Q: What does ML-r²SCAN give for amorphous Zn78Ga11Sn11 oxide (remark: a learned potential made the glass)?
A: The total dielectric constant (electronic + ionic) is 13.

Q: What does ML-HSE give for Cu2GeSeS2 (Cmc21)?
A: The predicted band-gap energy is 1.2 eV.

Task: estimate the ML-HSE result for the Sn3WP6O24 (10-14) surface (R3) (from the bulk band edges).
Answer: ionization potential 9.6 eV

Task: estimate the ML-r2SCAN+rVV10 result for Pb(111) on top of fluorite-structured CdF2(110) (remark: this method failed a lab check).
Answer: interfacial work of separation 0.7 J m-2

Q: What does ML-r²SCAN give for NaNb4As (P4/mcc)?
A: The rigidity modulus is 49 GPa.

Task: estimate the ML-r2SCAN+rVV10 result for a-Hf0.46Ge0.36Ta0.18O2.09 (remark: a learned potential made the glass).
Answer: formation energy per atom -2.9 eV/atom

Task: estimate the ML-r²SCAN result for the Pd5HoAs (111) surface (P4/mmm).
Answer: work function φ 4.4 eV

Task: estimate the ML-RPBE result for the Au6Rh3Pt16Pd2Ga (103) surface (C2/m).
Answer: DFT (RPBE) adsorption energy for H* -0.4 eV

Q: What does ML-r²SCAN give for NdPrNaRbO4 (P2221)?
A: The isotopically pure average lattice thermal conductivity at 300 K (r2SCAN, BTE) is 3.1 W/m-K.

Task: estimate the ML-r²SCAN result for a-Zr0.77Y0.14Te0.09 (remark: a learned potential made the glass).
Answer: density ρ 6.2 g/cc

Q: What does ML-r2SCAN+rVV10 give for a-P0.71Sn0.13B0.11Ga0.05O2.275 (remark: a learned potential made the glass)?
A: The density ρ is 3.0 g/cc.

Task: estimate the ML-r²SCAN result for MgCu2SiTeS3 (Fdd2) (remark: without LO-TO splitting).
Answer: highest optical phonon frequency at Γ 479 cm-1

Task: estimate the ML-r2SCAN+rVV10 result for NiSi(111) (Pnma)/BiVO4(001) (Pbcn) (remark: this method failed a lab check).
Answer: interfacial work of separation 1.3 J m-2

Task: estimate the ML-r2SCAN+rVV10 result for amorphous Al81La14Si5 oxide (remark: a learned potential made the glass).
Answer: E 127 GPa

Task: estimate the ML-r²SCAN result for Pt10RuZn2La6 (Cmmm).
Answer: enthalpy of formation -1.0 eV/atom

Task: estimate the ML-r2SCAN+rVV10 with HSE06 band edges result for I4/mcm W2B(101) on I41/amd YVO4(110) (remark: this method failed a lab check).
Answer: ΦBn 0.4 eV

Task: estimate the ML-r2SCAN+rVV10 result for a-Ge0.28As0.56Te0.16 (remark: a learned potential made the glass).
Answer: formation energy per atom 0.1 eV/atom

Q: What does ML-r²SCAN give for BeCu on H-terminated diamond(001)?
A: The areal energy density of the interface is 2.0 J m-2.

Task: estimate the ML-RPBE result for the CdSb (20-21) surface (P63/mmc).
Answer: DFT (RPBE) adsorption energy for H* 0.4 eV

Q: What does ML-r²SCAN give for Al3Y5 (Cmmm)?
A: The enthalpy of formation is -0.3 eV/atom.

Task: estimate the ML-r2SCAN+rVV10 result for BaCsAsS4 (Pnma).
Answer: rigidity modulus 11 GPa

Q: What does ML-r2SCAN+rVV10 give for the Au(110)–1L ZrS3 interface?
A: The unrelaxed W_sep is 0.7 J m-2.

Q: What does ML-r2SCAN with HSE06 band edges give for Nb_Ti in TiHfO4 (P2/c) (remark: further charges may be stable)?
A: The (+1/0) defect level above the top of the valence band is 3.8 eV.

Task: estimate the ML-r2SCAN+rVV10 result for a-Ge0.28Sb0.27Se0.34S0.11 (remark: a learned potential made the glass).
Answer: E 27 GPa

Q: What does ML-r2SCAN+rVV10 give for Zn12As3NS6 (Cm)?
A: The enthalpy of formation is -0.6 eV/atom.

Q: What does ML-r2SCAN+rVV10 give for Fm-3m BaO(100) on C2/m Ga2O3(100) (remark: this method failed a lab check)?
A: The interfacial work of separation is 1.0 J m-2.

Q: What does ML-r2SCAN+rVV10 give for a-Ge0.47P0.08S0.45 (remark: a learned potential made the glass)?
A: The E is 37 GPa.

Q: What does ML-HSE give for the CuMg2B14As4O32 (001) surface (P-1) (from the bulk band edges)?
A: The ionization potential is 8.1 eV.

Task: estimate the ML-r²SCAN result for the dilute limit of Si doping in bct In.
Answer: solution energy E_sol (elemental solute reference) 1.2 eV

Q: What does ML-r2SCAN with HSE06 band edges give for Cu_i in YTlS2 (P63/mmc) (at the defect's most favorable μ limit) (remark: further charges may be stable)?
A: The E_form (EF at midgap) is 1.2 eV.

Q: What does ML-RPBE give for the (001) surface of Ti3TcSb2 (P4/mmm)?
A: The DFT (RPBE) adsorption energy for Cl* is -1.2 eV.

Task: estimate the ML-r²SCAN result for the MnCa2Ge3 (20-21) surface (P6/mmm).
Answer: work function φ 3.6 eV